Estimates from a network trained on simulations for known or invented materials.

Task: estimate the ML-r2SCAN result for orthorhombic Mg₃CrSn₆Au₂ (space group F222).
Answer: cohesive energy E_c including the spin-orbit interaction 2.9 eV/atom

Task: estimate the ML-r2SCAN result for cubic In₄Ru₇P₆ (space group Im-3m).
Answer: cohesive energy E_c including the spin-orbit interaction 4.7 eV/atom

Task: estimate the ML-r2SCAN+rVV10 result for Sc5BiSb4 (space group R-3m).
Answer: cohesive energy E_c including the spin-orbit interaction 4.5 eV/atom

Task: estimate the ML-r2SCAN result for trigonal Ba₃InTi₂O₉ (space group P-3m1).
Answer: cohesive energy E_c including the spin-orbit interaction 5.9 eV/atom